Rough figures, taken from calculations and perturbed at random.

For Mo migration by the interstitial mechanism in C (Fd-3m, diamond-cubic, charge 0) (remark: At the highest saddle the closed shell isn't the lowest electronic state), the approximate HSE06 3D migration barrier is 4.3 eV.
According to approximate r2SCAN, the (0/-) acceptor level above the valence band for Zr incorporated on the Si sublattice (Zr<sub>Si</sub>) in beta-silicon nitride equals 4.10 eV.
For a system consisting of a vertical SnS/HfS<sub>2</sub> heterostructure of monolayers, the approximate r2SCAN+rVV10 with HSE06 band edges electron barrier from HfS<sub>2</sub> into SnS is about 1.1 eV.
The approximate HSE06 data give the binding energy (positive means attraction) for (In<sub>Sn</sub>-Na<sub>Sn</sub>)<sup>0</sup> formed from In<sub>Sn</sub><sup>-</sup> + Na<sub>Sn</sub><sup>-</sup> + 2 h⁺ for In incorporated on the Sn sublattice adjacent to Na incorporated on the Sn sublattice (In<sub>Sn</sub>–Na<sub>Sn</sub>) in romarchite (stannous oxide) as 0.33 eV.
